- LiBa2GaS4 (P21/m): ML-r2SCAN conduction-band effective mass 0.50 m_e
- Rb4AgOBr (I4mm): ML-r2SCAN+rVV10 conduction-band effective mass 0.54 m_e
- Fr2K4Ti2SiO9 (P-1): ML-r2SCAN+U conduction-band effective mass 0.52 m_e
- Nd2Sb4TeI2O7 (P-1): ML-r2SCAN conduction-band effective mass 0.49 m_e
- CsRbAgCl3 (P2_1/m): ML-r2SCAN+rVV10 conduction-band effective mass 0.55 m_e
- CsKMgH4 (Cmcm): ML-r2SCAN conduction-band effective mass 0.56 m_e
- NiCu2O4 (I41/a): ML-r2SCAN+U conduction-band effective mass 2.51 m_e
- TlSr2ScV2O10 (P-1): ML-HSE06 with spin-orbit coupling where it matters, over all directions conduction-band effective mass 1.61 m_e